Machine-learning estimates, not calculations

[estimated r2SCAN+rVV10] film of hexagonal YCu₅(101̄0) on tetragonal FePt(001): separation work = 3.53 J m-2
[estimated r2SCAN+rVV10] R-3m B6O(01-12) on P-1 HfZrO4(001) [baddeleyite (001)]: separation work = 3.58 J m-2
[estimated r2SCAN+rVV10] Fm-3m CsF(110) on I-42d CuGaTe2(110): separation work = 0.63 J m-2
[estimated r2SCAN+rVV10] Imma BaAg2(112) on P63/mmc Re(10-10): separation work = 2.42 J m-2
[estimated r2SCAN+rVV10] film of orthorhombic Pd₃B(001) on hexagonal Nb₂AlC(0001): separation work = 4.37 J m-2
[estimated r2SCAN+rVV10] film of monoclinic ScNbO₄(010) on tetragonal CaWO₄(101): separation work = 0.87 J m-2
[estimated r2SCAN+rVV10] Pt(111) on HfN(110) (rock salt structure) (remark: this method has passed no lab check, and failed one on pairs that react): ideal work of separation (W_sep) = 4.37 J m-2
[estimated r2SCAN+rVV10] film of tetragonal RuO₂(100) on cubic CaS(100) (remark: this method failed a lab check: work of separation): separation work = 0.67 J m-2
[estimated r2SCAN+rVV10] P-3m1 ZrTe2(0001) on I4/mmm K2HgO2(110) (remark: this method failed a lab check: work of separation): separation work = 0.29 J m-2
[estimated r2SCAN+rVV10] film of orthorhombic TiB(101) on cubic LiI(100) (remark: this method failed a lab check: work of separation): separation work = 0.99 J m-2
[estimated r2SCAN+rVV10] film of rhombohedral CaCO₃(0001) on orthorhombic Al₄CO₄(110): separation work = 1.58 J m-2
[estimated r2SCAN+rVV10] film of orthorhombic IrGe(001) on hexagonal AuSn(101̄0): separation work = 2.22 J m-2